compound; space group; system; method; remark; result
BSi3N; No. 1; neutral Vac(N), N-rich; ML-r2SCAN meta-GGA; -; defect formation enthalpy ΔHf 4.93 eV
single-layer WSe2 on a TaSe2 electrode; -; -; ML-r2SCAN+rVV10 with HSE06 band edges; this method failed a lab check; electron injection barrier 1.82 eV
ordered Sr0.25Ba0.75F2; No. 221; at 300 K; ML-r2SCAN meta-GGA; -; lattice thermal conductivity without isotope scattering 5.0 W/(m K)
a-Mg–Si–Ta–O–N (15.2 at.% Mg, 12.8 at.% Si, 10.9 at.% Ta, 47 at.% O and 14 at.% N); -; -; ML-r2SCAN meta-GGA; a learned potential made the glass; energy of formation (E_form) -2.47 eV atom⁻¹
Sn; No. 227; Ru at infinite dilution; ML-r2SCAN meta-GGA; -; solution energy E_sol (elemental solute reference) 2.07 eV
Zr2Cu contact to BAs(110); -; -; ML-r2SCAN meta-GGA; -; interfacial energy σ -0.57 J m⁻²
ErGa2 contact to ZnS(001); -; -; ML-r2SCAN meta-GGA; -; interfacial energy σ -0.44 J m⁻²
Na2HgGeTe4; I-4; -; ML-r2SCAN meta-GGA; -; electron band mass 0.42 m_0
junction between KSbO3 and YScO3 grown on AgNbO3(001); -; -; an ML model of a dielectric-dependent hybrid + SOC; this method failed a lab check; conduction band discontinuity ΔEc (positive if higher in YScO3) 3.95 eV
scandium germanide (Sc3Ge2); No. 55; (012) surface; ML-r2SCAN meta-GGA; -; E_vac − EF 3.63 eV
lutetium vanadium germanide (Lu2V3Ge4); No. 62; (103) surface; ML-r2SCAN meta-GGA; -; surface energy σ 1.77 J m⁻²
GaCa2SbO6; No. 148; Ga vacancy diffusion, ion charge: 2, path: the easiest; ML-r2SCAN on a learned potential's paths; -; diffusion energy barrier 2.69 eV
CaAg2; Imma; (011) surface; ML-r2SCAN meta-GGA; -; surface energy σ 0.76 J m⁻²
Al3Sc(111)/NbSi2(0001) (C40 structure); -; -; ML-r2SCAN+rVV10; this method failed a lab check; work of separation 3.11 J m⁻²
Al6Rb2Te7S; No. 122; Te(i); ML-HSE06 hybrid DFT; further charges may be stable; trap level Et − Ev (+1/0) 0.66 eV
La3Ag2Pd; P4/mmm; La migration by the vacancy mechanism, path: the easiest; ML-r2SCAN on a learned potential's paths; -; diffusion energy barrier 0.50 eV
a-AgGePTe (atomic ratio Ag:Ge:P:Te = 14:16:64:6); -; -; ML-r2SCAN meta-GGA; a learned potential made the glass; zero-frequency dielectric constant 20.9
a-Y–Si–Al–O–N (18.5 at.% Y, 12.4 at.% Si, 10.3 at.% Al, 40.6 at.% O and 18.2 at.% N); -; -; ML-r2SCAN meta-GGA; a learned potential made the glass; zero-frequency dielectric constant 13.4
NaLiHgO2; C2/m; -; ML-r2SCAN meta-GGA; -; electron band mass 0.65 m_0
Li2Co; P63/mmc; -; ML-r2SCAN meta-GGA; -; modulus of rigidity 18.1 GPa
yttrium copper phosphide (YCu4P3); No. 71; -; ML-r2SCAN meta-GGA; -; plasma frequency 2.90 eV
Mg in Al at 450 K; -; -; ML-r2SCAN meta-GGA; -; intergranular segregation free energy -0.34 eV
lanthanum titanium oxide (La2Ti4O11); No. 8; -; ML-HSE06 hybrid DFT; -; estimated energy gap 4.16 eV
junction between SrHf0.25Ge0.75O3 and AgNb0.75Sb0.25O3 grown on SrHf0.5Ti0.5O3(001); -; -; an ML model of a dielectric-dependent hybrid + SOC; this method failed a lab check; valence band discontinuity ΔEv (positive if higher in SrHf0.25Ge0.75O3) -0.50 eV